Estimated by a model fitted to DFT

Compound & Method & Remark & Work of separation [J/m²] \\
\hline
cubic nickel disilicide (110) deposited on tetragonal niobium arsenide (103) & estimated r2SCAN+rVV10 & - & 1.74 \\
I4/mmm Pt2Si(112) on Fm-3m NaH(100) & estimated r2SCAN+rVV10 & this method failed a lab check: work of separation & 1.11 \\
orthorhombic PtGeSe(010) deposited on orthorhombic barium indate (100) & estimated r2SCAN+rVV10 & - & 1.46 \\
La(001) on B-ended ScB2(11−21) (aluminium diboride structure) & estimated r2SCAN+rVV10 & this method has passed no lab check, and failed one on pairs that react & 3.37 \\
cubic copper(I) bromide (100) deposited on orthorhombic indium vanadate (011) & estimated r2SCAN+rVV10 & - & 0.9 \\
Zr(0001) on Sr-ended SrSnO3(010) (orthorhombic perovskite structure) & estimated r2SCAN+rVV10 & this method failed a lab check: a work of adhesion's change between two substrates & 1.89 \\
hexagonal chromium aluminum carbide (0001) deposited on cubic yttrium antimonide (100) & estimated r2SCAN+rVV10 & - & 2.66 \\
Cmc21 BaZnF4(110) on C2/m As2Te3(001) & estimated r2SCAN+rVV10 & - & 0.33 \\
rhombohedral RbSmSe$_2$(0001) deposited on rhombohedral cesium dichloroiodide (11$\bar{2}$0) & estimated r2SCAN+rVV10 & - & 0.3 \\
orthorhombic Nb$_2$B$_3$(010) deposited on tetragonal dihafnium silicide (001) & estimated r2SCAN+rVV10 & - & 4.74 \\
hexagonal thulium(0001) deposited on hexagonal LaZn$_5$(0001) & estimated r2SCAN+rVV10 & - & 2.97 \\
cubic BaNbO$_3$(100) deposited on monoclinic alumina(100) & estimated r2SCAN+rVV10 & this method failed a lab check: work of separation & 1.89 \\
orthorhombic zirconium digermanide (010) deposited on cubic FeCo(110) & estimated r2SCAN+rVV10 & - & 3.78 \\
Fm-3m VN(100) on I-42d CdSnP2(100) & estimated r2SCAN+rVV10 & this method failed a lab check: work of separation & 0.72 \\
cubic zirconium nitride (100) deposited on cubic magnesium stannide (110) & estimated r2SCAN+rVV10 & this method failed a lab check: work of separation & 1.22 \\
cubic vanadium nitride (100) deposited on tetragonal Ba$_4$Sb$_2$O(001) & estimated r2SCAN+rVV10 & this method failed a lab check: work of separation & 0.73 \\